Approximate values from a learned model for materials that may not exist (not calculations)

I4/mcm W2B(211) on I4/mmm NbGa3(001); ML-r2SCAN+rVV10; V<sub>CPD</sub> 0.50 eV
Hf<sub>3</sub>Te<sub>2</sub>(001) on an Ir<sub>4</sub>Si<sub>5</sub>(001) substrate; ML-r2SCAN+rVV10; V<sub>CPD</sub> -0.40 eV